Sc2Ti3N6 (C2/m, monoclinic), (10-1) surface
functional: ML-r²SCAN
IP: 4.44 eV

PbTiO3/Pb0.5Ca0.5ZrO3 interface, coherently strained to (001)-oriented NdGaO3
functional: an ML model of a dielectric-dependent hybrid+SOC
remark: this method failed a lab check
VBO (first layer − the second layer): -0.07 eV

Ba2O (Pn-3m, cubic), (111) surface
functional: an ML model of the study of adsorption in HSE06+D4 (starting from r2SCAN's structures)
adsorption energy E_ads of H2O calculated using HSE06 with the D4 dispersion correction: -0.83 eV

AgNiPdIn (F-43m)
functional: ML-r²SCAN
shear modulus: 28.9 GPa

La2S2Se (I4/mmm, tetragonal), vacancy on the sulfur sublattice (V_{S})
functional: ML-DD-RSH-CAM
remark: further charges may be stable
(+1/0) defect level above the top of the valence band: 1.93 eV

Pb3CdSe4 (P-43m)
functional: ML-r²SCAN
r2SCAN-calculated ε_inf: 9.8

rhombohedral trifluoride-structured AlF3(11−20) with a Ca(001) overlayer
functional: ML-r2SCAN+rVV10
remark: this method failed a lab check
ideal work of separation (W_sep): 1.09 J m-2

Sc8Te4Se3O (I4mm, tetragonal)
functional: ML-r²SCAN
bare plasma frequency ωpl: 2.21 eV

ScNiSi contact to InAlAs2(001)
functional: ML-r²SCAN
areal energy density of the interface: 0.31 J m-2

ScNiSi contact to ZnTe(110)
functional: ML-r²SCAN
areal energy density of the interface: 0.43 J m-2

orthorhombic NiGe(001) contact to tetragonal ZnGa2Se4(100)
functional: ML-r2SCAN+rVV10 with HSE06 band edges
remark: this method failed a lab check
n-type Schottky barrier height: 1.25 eV

Sn3Ru2Se3S4O27 (P4/nmm, tetragonal)
functional: ML-r2SCAN+rVV10
formation energy: -1.23 eV atom⁻¹

MnZn16Ag7Pd8 (Pca21, orthorhombic)
functional: ML-r²SCAN
formation energy: -0.29 eV atom⁻¹

Mn2CoO2Br2 (2L)
functional: ML-r2SCAN+rVV10
remark: this method failed a lab check
interfacial work of separation: 0.273 J m-2

C30H30N4O8 (P-1)
functional: ML-r2SCAN+rVV10
shear modulus: 6.2 GPa

CaPt2Si (Cmcm, orthorhombic), (100) surface
functional: ML-r²SCAN
workfunction: 3.80 eV

Tc3Co4Ge (I4/mmm), (110) surface
functional: ML-r²SCAN
E_surf: 2.26 J m-2

Li2MgPd3O8 (R-3m, rhombohedral), palladium interstitial (Pd_{i})
functional: ML-r2SCAN with HSE06 band edges
remark: further charges may be stable
(+1/0) defect level above the top of the valence band: 2.03 eV

Ti3InBe4Ge4 (P-3m1, trigonal), (10-14) surface
functional: ML-r²SCAN
E_surf: 1.05 J m-2

V10In3As3 (P-62m), (0001) surface
functional: ML-r²SCAN
E_surf: 1.32 J m-2

ScGa2CON (R-3m, rhombohedral)
functional: ML-r²SCAN
shear modulus: 111 GPa

Pt3Pb contact to ZnO(10-10)
functional: ML-r2SCAN with HSE06 band edges
remark: this method failed a lab check
n-type Schottky barrier height: 0.30 eV

Ti (P63/mmc), dilute S solute
functional: ML-r²SCAN
solution energy E_sol (elemental solute reference): -1.33 eV

ordered Ba0.5Ca0.5As (P-6m2, hexagonal), at 300 K
functional: ML-r2SCAN+rVV10
isotope-pure lattice thermal conductivity (LTC): 3.8 W/(m·K)